Estimates, from a fitted model

For each compound: ML-estimated dielectric constant; ML-estimated bandgap [eV]; ML-estimated bulk modulus [GPa]; ML-estimated total thermal conductivity [W/m·K]; ML-estimated highest phonon frequency [THz]
YbScO3 | 23.1 4.30 177 4.31 19.8
Li3Nd2AlH6O9 | 12.3 5.68 71 1.54 79.4
BiRhSe | 35.3 0.34 117 3.77 6.68
Ba3NdTa3O12 | 32.0 4.23 116 1.26 25.6
Ba2YbNbCe0.0173Tl0.0007O6.04 | 34.5 3.87 138 3.03 22.7
SrTiSi3O9 | 9.2 4.38 119 2.73 33.1
SrTiMoIrO7 | 23.1 1.31 93 1.95 26.2
KLaNb2O7 | 58 3.46 81 1.65 27.3